Approximate values: calculated results with some random noise added.

System: the In0.25Ga0.75As/GaAs(001) heterojunction with an interfacial F interstitial (at a coverage of 0.78 × 10¹⁴ atoms cm⁻²); functional: approximate DFT-r2SCAN; segregation energy (from the interior of GaAs): about -0.23 eV.
Next is a substitutional Mg impurity (Al or Ga site) at the Al0.5Ga0.5As/GaAs(001) interface (at a coverage of 0.78 × 10¹⁴ atoms cm⁻²), where approximate DFT-r2SCAN puts the segregation energy (from the interior of Al0.5Ga0.5As) at -0.05 eV.
As for the Si0.75Ge0.25/Si(110) heterojunction with Se on an interfacial Ge or Si site (at a coverage of 0.6 × 10¹⁴ atoms cm⁻²) (remark: the alloy is an ordered stand-in), the segregation energy (from the interior of Si0.75Ge0.25) with approximate DFT-r2SCAN comes out at 0.1 eV.
Approximate DFT-r2SCAN predicts the segregation energy (from the interior of Si0.5Ge0.5) for interstitial Na at the Si0.5Ge0.5/Si(111) interface (at a coverage of 0.65 × 10¹⁴ atoms cm⁻²) (remark: the alloy is an ordered stand-in) to be 0.0 eV.
Estimated segregation energy (from the interior of Si) for In in place of Ge or Si at the interface of Si0.5Ge0.5 on Si(111) (1.95×10¹⁴ per cm²) (remark: the alloy is an ordered stand-in) (approximate DFT-r2SCAN): -0.2 eV.
The entry for B in place of Al or Ga at the interface of Al0.25Ga0.75As on GaAs(001) (1.56×10¹⁴ per cm²) records the approximate DFT-r2SCAN segregation energy (from the interior of Al0.25Ga0.75As) as about 0.0 eV.
The approximate DFT-r2SCAN functional places the segregation energy (from the interior of Ge) for substitutional C on Ge or Si sites at the Ge/Si(001) interface (at a coverage of 0.84 × 10¹⁴ atoms cm⁻²) at -0.41 eV.
